Surrogate-model predictions

With ML-HSE06, we obtain for interstitial Cr [+6] in HfO2 (polar orthorhombic) an activation energy for migration of 2.51 eV. With estimated HSE06, we obtain for arsenic at a silicon site paired with a missing silicon atom in zircon, ZrSiO4 a binding energy (positive if they attract) (Fermi level at the valence band's top) of 0.1 eV. With ML-predicted HSE06, we obtain for Fe at an interstitial site immediately neighbouring one Y atom in place of a host Ga atom in α-GaN a binding energy (positive if they attract) (Y_Ga(0) + Fe_i(+2) → Y_Ga–Fe_i(+2)) of 0.28 eV. With ML-predicted HSE06, we obtain for interstitially diffusing Re in charge state +1 in wurtzite ZnO a kinetic barrier to long-range diffusion of 1.72 eV. Calculations on carbon at a sulfur site next to iron in place of one zinc atom in zinc-blende ZnS with ML-predicted HSE06 (remark: shallow levels aren't counted) yield a transition level below conduction band (+2/+1) of 3.02 eV. Calculations on a single Sr atom replacing Sn adjacent to the N_O substitutional defect in alpha-SnO (P4/nmm) with ML-HSE06 yield an energy lowering upon pairing, N_O(-1) + Sr_Sn(0) + h⁺ → N_O–Sr_Sn(0) of 0.13 eV. With ML-HSE06, we obtain for a nearest-neighbor pair of a missing Al atom and substitutional Sn on the Al sublattice in alpha-Al2O3 (R-3c) (remark: shallow levels aren't counted) a transition level above valence band (0/-1) of 1.39 eV. With surrogate HSE06, we obtain for Al on the Ge sublattice adjacent to the Br_O substitutional defect in rutile GeO2 a binding energy of the 0 complex of 0.61 eV. With estimated HSE06, we obtain for substitutional Ti on the W sublattice beside Sn substituting for W in 2H-WSe2 (P63/mmc) a stabilization energy of the pair in Sn_W(-1) + Ti_W(-1) → Sn_W–Ti_W(-2) of -0.18 eV. With ML-HSE06, we obtain for Ti on the W sublattice directly beside an extra H atom between lattice sites in 2H-WS2 (P63/mmc) a complex binding energy for total charge 0 of 0.93 eV. Calculations on W atom at an interstitial site with charge +2 in InGaZnO4 (P2/m) (ordered crystalline) with estimated r2SCAN yield a kinetic barrier to long-range diffusion of 1.15 eV. With estimated HSE06, we obtain for the O_Si-S_O pair in α-quartz SiO2 a binding energy (positive if they attract) (between neutral defects) of 3.11 eV. With ML-HSE06, we obtain for the Al_C-Cl_C pair in 4H-SiC (remark: shallow levels aren't counted) a E(0/-1) − E_VBM of 2.9 eV. Calculations on chlorine substituting for oxygen paired with germanium substituting for indium in c-In2O3 with ML-HSE06 yield a neutral binding energy of -0.34 eV. With ML-estimated r2SCAN, we obtain for Sb(N) diffusing via V(N) in TiN (rock-salt) a migration energy of 3.89 eV. Calculations on interstitial cobalt diffusion in ZrO2 (P21/c) (monoclinic, charge +3) with ML-estimated r2SCAN yield a rate-limiting migration barrier of 3.37 eV. Calculations on the Mn_i defect next to the Be_i defect in rutile SnO2 with ML-HSE06 yield a stabilization energy of the pair in Be_i(+2) + Mn_i(0) + e⁻ → Be_i–Mn_i(+1) of 0.63 eV. Calculations on a complex of S substituting for Si and interstitial Be in diamond cubic Si with ML-predicted HSE06 yield a pair binding energy (S_Si(0) + Be_i(0) → S_Si–Be_i(0)) of 1.2 eV. Calculations on Mn on Ga's site next to N on O's site in beta-Ga2O3 with ML-HSE06 (remark: shallow levels aren't counted) yield a +3/+1 thermodynamic level (from VBM) of 1.19 eV. Calculations on the In_Si-H_i pair in β-Si3N4 with ML-predicted HSE06 (remark: shallow levels aren't counted) yield a transition level above valence band (0/-2) of 4 eV. Calculations on the 1NN complex of the P_Zr substitutional defect with a single Ca atom replacing Zr in Hf0.5Zr0.5O2 in hafnia's polar orthorhombic form, with Hf and Zr in alternate (001) planes with ML-HSE06 yield a binding energy of the complex formed via Ca_Zr(-2) + P_Zr(-3) → Ca_Zr–P_Zr(-5) of -0.43 eV. With estimated HSE06, we obtain for C on N's site next to Fe on Al's site in wurtzite AlN (remark: shallow levels aren't counted) a transition level above valence band (-1/-2) of 4.46 eV. With ML-predicted r2SCAN, we obtain for interstitial La in the +3 charge state in BAs (zinc-blende) a hopping barrier for long-range diffusion of 2.72 eV. Calculations on the first-neighbour pair formed by one Ca atom in place of a host Mg atom and S on the O sublattice in periclase (MgO) with surrogate HSE06 yield a binding energy (positive if they attract) (between neutral defects) of -0.06 eV. With ML-HSE06, we obtain for interstitial N beside substitutional O on the C sublattice in diamond (C) (remark: shallow levels aren't counted) a 0/-1 thermodynamic level below the CBM of 1.41 eV. Calculations on a complex of substitutional Ga on the La sublattice and Ga substituting for O in hexagonal La2O3 with ML-predicted HSE06 yield a binding energy (positive if they attract) (Ga_La(0) + Ga_O(+3) → Ga_La–Ga_O(+3)) of 1.88 eV. With estimated HSE06, we obtain for C on La's site next to Mg on La's site in rhombohedral perovskite LaAlO3 (remark: shallow levels aren't counted) a ε(+3/+2) above the valence band maximum of 0.21 eV. With surrogate HSE06, we obtain for B in place of one Ge atom paired with Mo in place of one Ge atom in diamond-cubic Ge (Fd-3m) (remark: shallow levels aren't counted) a (0/-1) level measured from the valence band maximum of 0.69 eV. With surrogate HSE06, we obtain for phosphorus migration by the interstitial mechanism in HfSiO4 (I41/amd) (zircon-type, charge +1) a migration energy of 1.22 eV.